Machine-learning estimates, not calculations

compound & functional & work of separation [J/m²] \\
\hline
lithium(100)/ThNi2(10-11) interface & ML-predicted r2SCAN+rVV10 & 1.4 \\